Estimates, from a fitted model

# ML-estimated highest optical phonon frequency [cm⁻¹]; ML-estimated melting point [K]
Sn0.1Zr0.9GeO4 = 807 1805
Sc4Si6Co7 = 440 1891
Cs2GeP2Br2O6 = 1211 906
cubic Eu3NaF10 (Fm-3m) = 486 1255
Gd2MnFeTeO8 = 728 1633
La4NdFe3O12 = 669 2011
cubic CsCuF3 (Pm-3m) = 470 1000
TaSiSb = 383 1956
NaTeCN = 2160 580
MnCo2P2O8 = 1154 1308
KInF4 (potassium tetrafluoroindate) = 510 1186
Ca3MnRuS7 = 434 1350
Mn(PS2)2 = 539 839
Al2HgC2 = 690 1568
Hf4Cu3Sb = 223 1758
hexagonal RbNi0.96Co0.04F3 (P6_3/mmc) = 475 1312